1. MnNi3Pt4 in I4/mmm: ML-DFT (r2SCAN) plasma frequency ωp 5.32 eV
2. melt-quenched amorphous (Sc2O3)0.545(Al2O3)0.273(CaO)0.182: ML-DFT (r2SCAN) (remark: a learned potential made the glass) energy of formation per atom -3.41 eV per atom
3. NiRhAs in P-62m, Ni and Rh on each other's sites, charge: 0: ML-DFT (r2SCAN) E_f (close antisite pair) 0.39 eV
4. cubic Co2MnGa(100) contact to rhombohedral KNdS2(10-14): ML-r2SCAN+rVV10 with HSE06 band edges (remark: this method failed a lab check; 4f levels left out) n-type Schottky barrier 0.57 eV